Output of a DFT surrogate (not calculations).

GaAs0.5625Sb0.4375/In0.375Al0.625As0.6875P0.3125 on GaAs(110) | ML-HSE06+SOC (remark: this method failed a lab check) | valence band offset Ev(GaAs0.5625Sb0.4375) − Ev(In0.375Al0.625As0.6875P0.3125) 0.94 eV
junction between CdS0.125Se0.5625Te0.3125 and Zn0.5Cd0.5S0.125Se0.125Te0.75 (substrate: ZnTe(001)) | ML-HSE06+SOC (remark: this method failed a lab check) | valence band offset Ev(CdS0.125Se0.5625Te0.3125) − Ev(Zn0.5Cd0.5S0.125Se0.125Te0.75) -0.26 eV
Al0.125Ga0.875N/In0.25Al0.4375Ga0.3125N on GaN(0001) | ML-HSE06+SOC (remark: this method failed a lab check) | valence band offset Ev(Al0.125Ga0.875N) − Ev(In0.25Al0.4375Ga0.3125N) -0.09 eV
In0.8125Al0.1875As0.5P0.5/GaAs0.0625Sb0.9375 on In0.5Al0.5As(001) | ML-HSE06+SOC (remark: this method failed a lab check) | valence band offset Ev(In0.8125Al0.1875As0.5P0.5) − Ev(GaAs0.0625Sb0.9375) -1.08 eV
junction between InP0.5As0.5 and AlSb0.625P0.375 (substrate: Al0.125Ga0.875P(110)) | ML-HSE06+SOC (remark: this method failed a lab check) | valence band offset Ev(InAs0.5P0.5) − Ev(AlP0.375Sb0.625) -0.19 eV
junction between indium arsenide and Ga0.9375Al0.0625Sb (substrate: InP(001)) | ML-HSE06+SOC (remark: this method failed a lab check) | valence band offset Ev(InAs) − Ev(Al0.0625Ga0.9375Sb) -0.67 eV
junction between In0.6875Al0.3125As0.25Sb0.75 and Al0.625In0.375As (substrate: InP(001)) | ML-HSE06+SOC (remark: this method failed a lab check) | valence band offset Ev(In0.6875Al0.3125As0.25Sb0.75) − Ev(In0.375Al0.625As) 1.05 eV
junction between magnesium sulfide and Al0.0625Ga0.9375As0.75Sb0.25 (substrate: In0.25Al0.75As(001)) | ML-HSE06+SOC (remark: this method failed a lab check) | valence band offset Ev(MgS) − Ev(Al0.0625Ga0.9375As0.75Sb0.25) -2.48 eV
junction between Al0.8125In0.1875As and AlSb0.3125As0.6875 (substrate: GaAs(001)) | ML-HSE06+SOC (remark: this method failed a lab check) | valence band offset Ev(In0.1875Al0.8125As) − Ev(AlAs0.6875Sb0.3125) -0.45 eV
junction between In0.375Ga0.625As0.875Sb0.125 and indium phosphide (substrate: GaSb(110)) | ML-HSE06+SOC (remark: this method failed a lab check) | valence band offset Ev(In0.375Ga0.625As0.875Sb0.125) − Ev(InP) 0.53 eV
junction between In0.4375Ga0.5625As0.375Sb0.625 and AlSb0.3125As0.6875 (substrate: InP(001)) | ML-HSE06+SOC (remark: this method failed a lab check) | valence band offset Ev(In0.4375Ga0.5625As0.375Sb0.625) − Ev(AlAs0.6875Sb0.3125) 0.83 eV
junction between Cd0.5Hg0.5Te and Hg0.3125Cd0.625Mg0.0625Se0.0625Te0.9375 (substrate: CdTe(001)) | ML-HSE06+SOC (remark: this method failed a lab check) | valence band offset Ev(Hg0.5Cd0.5Te) − Ev(Hg0.3125Cd0.625Mg0.0625Se0.0625Te0.9375) 0.12 eV
junction between Ga0.875In0.125Sb and Ga0.8125In0.1875Sb (substrate: In0.25Al0.75Sb(110)) | ML-HSE06+SOC (remark: this method failed a lab check) | valence band offset Ev(In0.125Ga0.875Sb) − Ev(In0.1875Ga0.8125Sb) 0.02 eV
In0.1875Al0.8125Sb/InAs on Cd0.5Mg0.5Te(001) | ML-HSE06+SOC (remark: this method failed a lab check) | valence band offset Ev(In0.1875Al0.8125Sb) − Ev(InAs) 0.07 eV
junction between Sn0.03125Si0.96875 and Al0.125Ga0.875As0.0625Sb0.9375 (substrate: GaAs(001)) | ML-HSE06+SOC (remark: this method failed a lab check) | valence band offset Ev(Si0.96875Sn0.03125) − Ev(Al0.125Ga0.875As0.0625Sb0.9375) -0.99 eV
junction between In0.25Ga0.75As0.75Sb0.25 and Al0.75Ga0.25As0.375P0.625 (substrate: InP(001)) | ML-HSE06+SOC (remark: this method failed a lab check) | valence band offset Ev(In0.25Ga0.75As0.75Sb0.25) − Ev(Al0.75Ga0.25As0.375P0.625) 0.64 eV